{"compound": "GeNb2O7", "space_group": "P-1", "method": "ML-DFT (r2SCAN)", "remark": "without LO-TO splitting", "highest optical phonon frequency at Γ [1/cm]": 957}
{"compound": "Cmcm Pd₃Te₂(010)/R3m molybdenum disulfide (0001) interface", "method": "ML-r2SCAN+rVV10", "remark": "this method failed a lab check", "W_sep [J m-2]": 0.63}
{"compound": "CoMnSc₂O₆", "space_group": "P2₁/c, no. 14", "method": "ML-HSE06, on the structure from r2SCAN+U", "ε_inf": 5.62}
{"compound": "Sr12Fe14O33", "space_group": "I-4", "system": "(121) surface, from the bulk band edges", "method": "ML-r2SCAN+rVV10", "valence band maximum below the vacuum level [eV]": 4.57}